Surrogate-model predictions

- Mo(110) on YSi(010) (CrB structure): ML-predicted r2SCAN+rVV10 (remark: this method has passed no lab check, and failed one on pairs that react) interfacial cleavage energy 2.84 J m-2
- pyrite-type PdAs2(111) on trigonal BaMg2Bi2(0001): ML-predicted r2SCAN+rVV10 (remark: this method failed a lab check: work of separation) work of separation (WoS) 1.41 J m-2
- hexagonal Zr(0001) on cubic SrMnO3(111): ML-predicted r2SCAN+rVV10 (remark: this method failed a lab check: work of separation) work of separation (WoS) 4.63 J m-2
- spinel MgSc2S4(110) on antiperovskite Na3OCl(110): ML-predicted r2SCAN+rVV10 work of separation (WoS) 1.05 J m-2
- orthorhombic Hf3AlN(001) on orthorhombic YSi(010): ML-predicted r2SCAN+rVV10 work of separation (WoS) 1.9 J m-2
- trigonal SrZn2As2(0001) on cubic PbS(111): ML-predicted r2SCAN+rVV10 work of separation (WoS) 0.64 J m-2
- Pn-3m Cu2O(111) on Fm-3m Cs2GeF6(111): ML-predicted r2SCAN+rVV10 work of separation (WoS) 0.33 J m-2
- hexagonal Co(10-10) on monoclinic Nb6C5(11-1): ML-predicted r2SCAN+rVV10 work of separation (WoS) 3.35 J m-2
- orthorhombic PtO2(100) on orthorhombic Bi2S3(100): ML-predicted r2SCAN+rVV10 work of separation (WoS) 1.32 J m-2
- Be(0001) on a B-ended HfB2(0001) substrate: ML-predicted r2SCAN+rVV10 (remark: this method has passed no lab check, and failed one on pairs that react) interfacial cleavage energy 3.88 J m-2
- orthorhombic Pt3Ge2(001) on cubic SrHg(100): ML-predicted r2SCAN+rVV10 work of separation (WoS) 2.36 J m-2
- orthorhombic PdSi(011) on hexagonal MoC(10-10): ML-predicted r2SCAN+rVV10 work of separation (WoS) 2.59 J m-2
- orthorhombic Cu3Sn(100) on fcc Ni(100): ML-predicted r2SCAN+rVV10 work of separation (WoS) 3.78 J m-2
- fcc Ni(111) on orthorhombic Cr3C2(001): ML-predicted r2SCAN+rVV10 work of separation (WoS) 4.62 J m-2
- tetragonal Zr5Te4(100) on rhombohedral PrAlO3(01-12): ML-predicted r2SCAN+rVV10 (remark: this method failed a lab check: work of separation) work of separation (WoS) 0.77 J m-2
- P213 CoSi(111) on P63/mmc Nb2AlC(0001): ML-predicted r2SCAN+rVV10 work of separation (WoS) 5.15 J m-2
- α-Ga(111) on cubic RuAl(111): ML-predicted r2SCAN+rVV10 work of separation (WoS) 4.78 J m-2
- orthorhombic NbB(001) on rock-salt ErAs(100): ML-predicted r2SCAN+rVV10 work of separation (WoS) 2.16 J m-2
- fcc Rh(111) on rhombohedral Ti5Al2C3(0001): ML-predicted r2SCAN+rVV10 work of separation (WoS) 5.97 J m-2
- P4/mmm CoPt(101) on Pm-3m ThTe(111): ML-predicted r2SCAN+rVV10 work of separation (WoS) 3.47 J m-2
- monoclinic Nb2O5(100) on rhombohedral AgScO2(0001): ML-predicted r2SCAN+rVV10 work of separation (WoS) 0.84 J m-2
- trigonal MgBe2N2(0001) on paraelectric BaAl2O4(0001): ML-predicted r2SCAN+rVV10 work of separation (WoS) 2.51 J m-2
- D03 Fe3Al(110) on fcc Ag(111): ML-predicted r2SCAN+rVV10 work of separation (WoS) 2.71 J m-2
- cubic PtAl(110) on rhombohedral GeTe(11-20): ML-predicted r2SCAN+rVV10 (remark: this method failed a lab check: work of separation) work of separation (WoS) 1.67 J m-2
- tetragonal MoO2(101) on trigonal SrMg2Sb2(10-11): ML-predicted r2SCAN+rVV10 (remark: this method failed a lab check: work of separation) work of separation (WoS) 1.34 J m-2
- cubic VH2(111) on cubic ZrB12(111): ML-predicted r2SCAN+rVV10 work of separation (WoS) 4.76 J m-2
- Pd(001) on a SrSnO3(001) substrate: ML-predicted r2SCAN+rVV10 (remark: this method failed a lab check: a work of adhesion's change between two substrates) interfacial cleavage energy 1.76 J m-2
- L12 NbIr3(100) on tetragonal MoSi2(110): ML-predicted r2SCAN+rVV10 work of separation (WoS) 5.27 J m-2
- bcc Na(110) on tetragonal HfO2(100): ML-predicted r2SCAN+rVV10 (remark: this method failed a lab check: work of separation) work of separation (WoS) 0.72 J m-2
- tetragonal Ta2B(211) on bcc Cs(100): ML-predicted r2SCAN+rVV10 work of separation (WoS) 1.01 J m-2
- Pu2C3-type Y2C3(110) on cubic Ag2O(110): ML-predicted r2SCAN+rVV10 (remark: this method failed a lab check: work of separation) work of separation (WoS) 4.39 J m-2
- rutile RuO2(100) on trirutile MgSb2O6(001): ML-predicted r2SCAN+rVV10 (remark: this method failed a lab check: work of separation) work of separation (WoS) 1.42 J m-2